Estimates, from a fitted model

# ML-estimated band gap E_g [eV]
zinc mercury telluride (Zn0.65Hg0.35Te) | 0.99
Sn0.28Ge0.72Se | 1.00
Sc2O2.6S0.4 | 4.39
Rb3Zr2SbS11 | 2.22
Ce15B8O0.5N24.5 | 3.53
europium cesium bismuth oxide (EuCs3Bi4O12) | 1.50
TlCr0.5Ti1.5Se4 | 0.21
Mn2Ga12Ge3O14 | 2.65
orthorhombic Ce1.8Te0.2Br6O19 [Pnma] | 3.57
tetragonal P2S9Sb3 [P4bm] | 2.17
CdSc4P4Se | 1.14
copper gallium indium telluride (CuGa0.54In0.46Te2) | 1.14
lutetium cadmium oxide (LuCdO3) | 3.39
OsAsS0.3Se0.7 | 1.04
CdSiP1.94As0.06 | 2.18
Si0.95As0.05 | 1.04
CsNbW2O7 | 1.10
Dy4Ge(SeO)4 | 1.59
HfScAgSe4 | 1.10
Sr3AlO4Cl | 5.71
orthorhombic BaFeSO [Pnma] | 1.28
Cs2WO0.5Cl5.5 | 1.26
cobalt vanadium nickel oxide (CoV1.6Ni0.4O6) | 1.59
Rb4Ag9(BiS3)4 | 1.42
niobium thallium copper sulfide (Nb2Tl3CuS12) | 1.23
ZrSe1.95O0.05 | 1.13
Rb2NiGe3Se8 [P212121] | 1.58
NiCr2Se4 [C2/m] | 0.61
Yb0.02Ba0.98BrI | 5.39
Sn0.45Co0.55O2 | 1.53
Y1.9La0.1O3 | 5.74
orthorhombic CuSbSCl2 [Cmcm] | 1.70